Machine-learning estimates, not calculations

When Pm3̄m NdB₆(111) on top of R32 Ni₃Se₂(112̄0) is calculated with ML-estimated r2SCAN+rVV10, the work of separation is 2.43 J/m².

We ran ML-estimated r2SCAN+rVV10 on I4₁md TaP(001) on top of I4/mmm Sr₄P₂O(110) (remark: this method failed a lab check: work of separation) and found that its work of separation is 1.46 J/m².

We ran ML-estimated r2SCAN+rVV10 on P6/mmm YSi2(10-10) on Pm-3m Ti3AlN(100) and found that its work of separation is 3.6 J/m².

When R3̄m BaGeF₆(101̄0) on top of C2/c LuNbO₄(010) is calculated with ML-estimated r2SCAN+rVV10, the work of separation is 0.57 J/m².

When Ru(0001) on Sc-ended ScB2(11−21) (aluminium diboride structure) is calculated with ML-estimated r2SCAN+rVV10 (remark: this method has passed no lab check, and failed one on pairs that react), the work of separation is 3.22 J/m².

When P6₃/mmc Be(0001) on top of Fm3̄m KCl(110) is calculated with ML-estimated r2SCAN+rVV10 (remark: this method failed a lab check: work of separation), the work of separation is 0.33 J/m².

When Pm3̄m HfIr₃(110) on top of Pm3̄m CsHgF₃(110) is calculated with ML-estimated r2SCAN+rVV10 (remark: this method failed a lab check: work of separation), the work of separation is 2.75 J/m².

We ran ML-estimated r2SCAN+rVV10 on Pm3̄m NbO(100) on top of Pnma Ru₄Si₃(001) and found that its work of separation is 4 J/m².

We ran ML-estimated r2SCAN+rVV10 on I-42d AgGaTe2(110) on R-3m Al4C3(0001) and found that its work of separation is 0.34 J/m².

We ran ML-estimated r2SCAN+rVV10 on the α-cristobalite-structured SiO₂(001)/Co(0001) interface (remark: this method failed a lab check: a work of adhesion's change between two substrates) and found that its work of separation is 2.03 J/m².

When P63/mmc Ho(10-10) on P-3m1 La2O3(01-11) is calculated with ML-estimated r2SCAN+rVV10 (remark: this method failed a lab check: work of separation), the work of separation is 1.47 J/m².

When I4/mmm NbGa₃(112) on top of R3̄ MgPdF₆(011̄2) is calculated with ML-estimated r2SCAN+rVV10 (remark: this method failed a lab check: work of separation), the work of separation is 2.97 J/m².

We ran ML-estimated r2SCAN+rVV10 on Pm-3m ScRh3(111) on Ibam SiS2(100) (remark: this method failed a lab check: work of separation) and found that its work of separation is 2.18 J/m².

When R3̄ Ba₂BiSbO₆(112̄0) on top of P4₂/mnm GeO₂(100) is calculated with ML-estimated r2SCAN+rVV10, the work of separation is 1.1 J/m².

We ran ML-estimated r2SCAN+rVV10 on the ThO₂(110)/Zn(0001) interface (remark: this method failed a lab check: a work of adhesion's change between two substrates) and found that its work of separation is 0.83 J/m².

When Fm-3m Co(111) on Pmn21 Ag3PS4(100) is calculated with ML-estimated r2SCAN+rVV10 (remark: this method failed a lab check: work of separation), the work of separation is 1.59 J/m².

When I4₁/amd Sn(110) on top of Imma Zn₂SnO₄(100) [spinel (110)] is calculated with ML-estimated r2SCAN+rVV10 (remark: this method failed a lab check: work of separation), the work of separation is 1.47 J/m².

We ran ML-estimated r2SCAN+rVV10 on Pm-3m KHgF3(110) on P42/mnm GeO2(110) and found that its work of separation is 1.62 J/m².

When I4/mmm Y₂BiO₂(001) on top of Pbca ZnAs(010) is calculated with ML-estimated r2SCAN+rVV10 (remark: this method failed a lab check: work of separation), the work of separation is 2.06 J/m².

We ran ML-estimated r2SCAN+rVV10 on I4/mcm Ta₅Si₃(110) on top of Pm3̄m ScPt₃(110) and found that its work of separation is 4.78 J/m².

We ran ML-estimated r2SCAN+rVV10 on Pnma PdSi(111) on top of P6₃/mmc MoS₂(0001) (remark: this method failed a lab check: work of separation) and found that its work of separation is 0.77 J/m².

When the CeO₂(110)/Mg(0001) interface is calculated with ML-estimated r2SCAN+rVV10 (remark: this method failed a lab check: a work of adhesion's change between two substrates), the work of separation is 1.85 J/m².

When P6̄m2 TaN(101̄0) on top of C2/m Y₂Si₂O₇(110) is calculated with ML-estimated r2SCAN+rVV10 (remark: this method failed a lab check: work of separation), the work of separation is 0.97 J/m².

When I4/m Ti₄O₅(101) on top of P3̄m1 CaCd₂P₂(101̄1) is calculated with ML-estimated r2SCAN+rVV10 (remark: this method failed a lab check: work of separation), the work of separation is 1.84 J/m².

We ran ML-estimated r2SCAN+rVV10 on P2₁/m Ir₄Si₅(001) on top of Cmcm CrB(010) and found that its work of separation is 4.64 J/m².

We ran ML-estimated r2SCAN+rVV10 on R3̄m Bi(011̄5) on top of I4/mmm Y₂BiO₂(103) and found that its work of separation is 0.65 J/m².

When P4₂/mnm Ti₂N(110) on top of Immm Sr₂PdO₃(001) is calculated with ML-estimated r2SCAN+rVV10 (remark: this method failed a lab check: work of separation), the work of separation is 2.67 J/m².

We ran ML-estimated r2SCAN+rVV10 on Ia3̄ Mg₃P₂(110) on top of F4̄3m BeS(110) and found that its work of separation is 0.61 J/m².

When I4̄ ZnGa₂Te₄(100) on top of C2/m GaTe(201̄) is calculated with ML-estimated r2SCAN+rVV10, the work of separation is 0.19 J/m².

When I4/mcm Hf₂Ge(211) on top of P6/mmm LaZn₅(101̄0) is calculated with ML-estimated r2SCAN+rVV10, the work of separation is 2.78 J/m².

We ran ML-estimated r2SCAN+rVV10 on I4₁/amd Sn(100) on top of I4/mmm Dy₂O₂Te(101) (remark: this method failed a lab check: work of separation) and found that its work of separation is 0.77 J/m².

When P4̄m2 AlGaAs₂(100) [zincblende (110)] on top of P6₃/mmc CaIn₂P₂(101̄0) is calculated with ML-estimated r2SCAN+rVV10, the work of separation is 0.97 J/m².